Estimated by a model fitted to DFT

- cubic Ir3Ge7(100)/cubic Fe(100): ML-predicted r2SCAN+rVV10 interfacial work of separation 3.95 J/m^2
- cubic HoTl(110)/anti-ThCr2Si2-type Gd2BiO2(001): ML-predicted r2SCAN+rVV10 interfacial work of separation 2.2 J/m^2
- α-MoGe2(001)/hexagonal Sr(10-10): ML-predicted r2SCAN+rVV10 interfacial work of separation 2.3 J/m^2
- tetragonal Mo3B2(100)/hexagonal PdTe(10-11): ML-predicted r2SCAN+rVV10 interfacial work of separation 2.9 J/m^2
- hexagonal Hf3Al3C5(0001)/orthorhombic HfSi2(001): ML-predicted r2SCAN+rVV10 interfacial work of separation 2.45 J/m^2
- Co(0001) on Mo2N(100) (anti-anatase structure): ML-predicted r2SCAN+rVV10 (remark: this method has passed no lab check, and failed one on pairs that react) interfacial work of separation 3.74 J/m^2
- orthorhombic BaMgF4(010)/monoclinic Cu2GeSe3(010): ML-predicted r2SCAN+rVV10 interfacial work of separation 0.41 J/m^2
- tetragonal TiAlN2(001) [rock salt (100)]/tetragonal K2MgH4(001): ML-predicted r2SCAN+rVV10 (remark: this method failed a lab check: work of separation) interfacial work of separation 0.88 J/m^2
- tetragonal Rb2HgO2(101)/rhombohedral RbErS2(10-11): ML-predicted r2SCAN+rVV10 interfacial work of separation 0.67 J/m^2
- Zr(0001)/CaTiO3(001) interface: ML-predicted r2SCAN+rVV10 (remark: this method failed a lab check: a work of adhesion's change between two substrates) interfacial work of separation 2.39 J/m^2
- I4/mmm TaNi2(110) on Pnnm NiSb2(010): ML-predicted r2SCAN+rVV10 interfacial work of separation 2.57 J/m^2
- cubic CrN(100)/orthorhombic SrN6(001): ML-predicted r2SCAN+rVV10 interfacial work of separation 0.82 J/m^2
- I4/mmm Mn2Au(001) on P63/mmc Tm(10-11): ML-predicted r2SCAN+rVV10 interfacial work of separation 3.02 J/m^2
- anti-ThCr2Si2-type Gd2BiO2(001)/L12 VRh3(110): ML-predicted r2SCAN+rVV10 interfacial work of separation 3.24 J/m^2
- cubic SrTl(110)/B2 VTc(100): ML-predicted r2SCAN+rVV10 interfacial work of separation 2.39 J/m^2
- Pm-3m PrCd(111) on Fm-3m Al(100): ML-predicted r2SCAN+rVV10 interfacial work of separation 1.89 J/m^2